# Approximate values from a learned model for real and hypothetical materials (not simulated directly)

With ML-DFT-r2SCAN, we obtain for amorphous Si64Ti28Mg8 oxide (remark: a learned potential made the glass) an estimated band gap (tail states included) of 3.18 eV.

With ML-r2SCAN+D3, we obtain for glassy Se-Sb-Ge-S (27 at.% Sb, 25 at.% Ge and 12 at.% S, balance Se) (remark: a learned potential made the glass) an estimated bandgap energy with band tails omitted of 1.33 eV.

Calculations on glassy AlSiON (19.9 at.% Al, 19.1 at.% Si, 47 at.% O and 14 at.% N) with ML-DFT-r2SCAN (remark: a learned potential made the glass) yield an estimated band gap (tail states included) of 3.60 eV.

Calculations on glassy As-S-Te-Ge (24 at.% S, 19 at.% Te and 17 at.% Ge, balance As) with ML-DFT-HSE06 (remark: a learned potential made the glass) yield an estimated bandgap energy with band tails omitted of 1.75 eV.

Calculations on glassy S-Te (36 at.% Te, balance S) with ML-r2SCAN+D3 (remark: a learned potential made the glass) yield an estimated bandgap energy with band tails omitted of 1.30 eV.

Calculations on glassy silicon magnesium yttrium oxide (Mg/(Si+Mg+Y) = 0.25, Y/(Si+Mg+Y) = 0.2) with ML-DFT-r2SCAN (remark: a learned potential made the glass) yield an estimated band gap (tail states included) of 4.55 eV.

With ML-DFT-HSE06, we obtain for amorphous Si73Sr20Y7 oxynitride with 36% N (remark: a learned potential made the glass) an estimated band gap (tail states included) of 4.36 eV.

With ML-DFT-HSE06, we obtain for glassy SiTaLaON (20.6 at.% Si, 10.3 at.% Ta, 5.9 at.% La, 37.9 at.% O and 25.3 at.% N) (remark: a learned potential made the glass) an estimated band gap (tail states included) of 3.59 eV.

With ML-DFT-HSE06, we obtain for glassy silicon tantalum magnesium oxide (Ta/(Si+Ta+Mg) = 0.27, Mg/(Si+Ta+Mg) = 0.17) (remark: a learned potential made the glass) an estimated band gap (tail states included) of 5.03 eV.

Calculations on glassy silicon yttrium titanium oxide (Y/(Si+Y+Ti) = 0.29, Ti/(Si+Y+Ti) = 0.19) with ML-DFT-r2SCAN (remark: a learned potential made the glass) yield an estimated band gap (tail states included) of 3.37 eV.

With ML-DFT-r2SCAN, we obtain for glassy SiAlTiSrON (22.6 at.% Si, 6.7 at.% Al, 5.6 at.% Ti, 2.2 at.% Sr, 51.6 at.% O and 11.3 at.% N) (remark: a learned potential made the glass) an estimated band gap (tail states included) of 2.37 eV.

Calculations on glassy magnesium silicon titanium oxide (Si/(Mg+Si+Ti) = 0.37, Ti/(Mg+Si+Ti) = 0.07) with ML-DFT-r2SCAN (remark: a learned potential made the glass) yield an estimated band gap (tail states included) of 3.45 eV.